compound & symmetry & case & method & remark & result \\
\hline
BaSr2S3 & P-3m1, trigonal & - & ML-HSE06 hybrid DFT & - & estimated bandgap 3.23 eV \\
Si0.7B0.17Zr0.13O1.92 glass & - & - & ML-r2SCAN meta-GGA & a learned potential made the glass & ε(0) 4.79 \\
amorphous C44Si18B26N12 at 2.382 g/cm³ & - & - & ML-r2SCAN+rVV10 & a learned potential made the glass & formation energy per atom 0.09 eV/atom \\
Fm-3m TiN(100)/F-43m HfPdSn(110) interface & - & - & ML-r2SCAN+rVV10 with HSE06 band edges & this method failed a lab check & n-SBH 0.34 eV \\
Te0.53Si0.25In0.22 glass & - & - & ML-r2SCAN+rVV10 & a learned potential made the glass & mass density 4.93 g cm⁻³ \\
Ag6P4O10·4H2O & P-1, triclinic & - & ML-r2SCAN meta-GGA & - & optical dielectric constant 3.36 \\
Mg5GaSn & P4/mmm & (212) surface & ML-r2SCAN meta-GGA & - & electron work function 3.73 eV \\
amorphous SiO2/HfO2 with an oxide layer of 50% Ga and 50% Eu & - & - & ML-r2SCAN meta-GGA & a learned potential made the glass; this method failed a lab check; the HfO2 is largely crystalline & threshold voltage shift -0.210 V \\